# Approximate values from a learned model for known or invented materials (not calculations)

[ML-r²SCAN] calcium pyroniobate (P3̄1m, No. 162): energy of formation = -3.12 eV/atom
[ML-r²SCAN] ScPuO₃ (Pnma, No. 62): energy of formation = -3.66 eV/atom
[ML-r2SCAN+rVV10] CsRb3H4 (I4/mmm): energy of formation = -0.26 eV/atom
[ML-r²SCAN] Sr2AuPaS5 (Cmc21): energy of formation = -1.79 eV/atom
[ML-r2SCAN+U] ZrMo₂O₂F₁₀ (R3m, No. 160): energy of formation = -2.97 eV/atom
[ML-r²SCAN] Ba₅Y₂Ti₂O₁₁F₂ (I4/mmm, No. 139): energy of formation = -3.52 eV/atom
[ML-r²SCAN] IrCr₂O₆ (P321, No. 150): energy of formation = -1.72 eV/atom
[ML-PBE0] Cs₅OBrCl₂ (Immm, No. 71): energy of formation = -1.69 eV/atom